Properties predicted by machine learning for real and hypothetical materials (not first-principles results).

Within ML-r²SCAN+rVV10, a film of tetragonal PdS(110) on hexagonal MoTe$_{2}$(0001) (remark: this method failed a lab check) is found to have a work of separation of 0.42 J/m2. GaAsSb (81.25% Sb)/In$_{0.25}$Al$_{0.75}$As$_{0.125}$Sb$_{0.875}$, coherently strained to (110)-oriented GaSb was studied in ML-HSE06 + SOC (remark: this method failed a lab check), where its conduction band offset E$_{c}$(second layer) − E$_{c}$(first layer) equals 0.73 eV. Within ML-HSE06 + SOC, InAlAs (75% In)/In$_{0.3125}$Al$_{0.25}$Ga$_{0.4375}$As$_{0.3125}$Sb$_{0.6875}$, coherently strained to (110)-oriented InP (remark: this method failed a lab check) is found to have a valence band offset E$_{v}$(first layer) − E$_{v}$(second layer) of -0.68 eV. The (110) surface of MnIn3Zn12 [P4/mmm] was studied in ML-r2SCAN, where its work function φ equals 4.24 eV. BeLi$_{6}$Ga [P$\bar{1}$] was studied in ML-r2SCAN, where its formation energy from the elements equals -0.05 eV/atom. bilayer AuSe was studied in ML-r²SCAN+rVV10 (remark: this method failed a lab check), where its work of separation equals 0.400 J/m2. Within ML-r²SCAN+rVV10, CsDySiS$_{4}$ [P2$_{1}$2$_{1}$2$_{1}$] is found to have an isotope-pure κ$_{ph}$ at T = 300 K, averaged over directions (BTE, r2SCAN) of 1.02 W/m·K. ordered CaBeTeSe$_{0.5}$S$_{0.5}$ [P2$_{1}$] was studied in ML-HSE06, where its electronic contribution to the dielectric constant equals 5.67. Se$_{4}$Br$_{2}$ [C2] was studied in ML-r²SCAN and r²SCAN+rVV10, where its electronic contribution to the dielectric constant equals 7.64. the Gd$_{3}$BiS$_{6}$ (111) surface [Ia$\bar{3}$] was studied in ML-r2SCAN, where its E$_{vac}$ − E$_{VBM}$ equals 5.74 eV. Within ML-r2SCAN, a neutral vacancy on the O sublattice in Sc$_{6}$Mg$_{2}$O [Fm$\bar{3}$m] (O-rich chemical potentials) is found to have an E$_{f}$ of 6.74 eV. ordered Zn$_{0.5}$Cd$_{0.5}$Te$_{0.75}$Se$_{0.25}$ [P$\bar{4}$m2] was studied in ML-r2SCAN, where its bulk elastic modulus equals 47.7 GPa.